Estimated by a model fitted to DFT

Within ML-predicted r2SCAN+rVV10, marcasite-type CuSe2(001)/cubic Li2Te(111) (remark: this method failed a lab check: work of separation) is found to have a separation work of 0.39 J m-2.

rock-salt NdTe(100)/bcc Na(110) was studied in ML-predicted r2SCAN+rVV10, where its separation work equals 0.48 J m-2.

Within ML-predicted r2SCAN+rVV10, cubic FeNi3(110)/monoclinic Cu2SiS3(010) (remark: this method failed a lab check: work of separation) is found to have a separation work of 2.75 J m-2.

α-MoGe2(001)/1T-PtTe2(0001) was studied in ML-predicted r2SCAN+rVV10, where its separation work equals 1.4 J m-2.

Within ML-predicted r2SCAN+rVV10, the PtSi(111)/Sr(001) interface (remark: this method has passed no lab check, and failed one on pairs that react) is found to have an ideal work of separation (W_sep) of 2.19 J m-2.

Within ML-predicted r2SCAN+rVV10, SnSe(100) (Pnma)/rhombohedral FeBO3(0001) is found to have a separation work of 0.72 J m-2.

Within ML-predicted r2SCAN+rVV10, the ZrN(110)/Cu(001) interface (remark: this method has passed no lab check, and failed one on pairs that react) is found to have an ideal work of separation (W_sep) of 2.8 J m-2.

Within ML-predicted r2SCAN+rVV10, Fm-3m ThP(100) on P6/mmm TaB2(10-11) is found to have a separation work of 2.32 J m-2.